These calculated values have been blurred a little, so none is exact

At the approximate HSE06 level, Al in place of one Ga atom paired with Ca on the Ga site in β-Ga2O3 (C2/m) shows a E_C − ε(+1/0) of 3.63 eV.

According to approximate HSE06, F on O's site next to a vacancy of O in HfZrO4 (Pc) (an ordered alloy) has a transition level below conduction band (+3/+2) of 2.16 eV.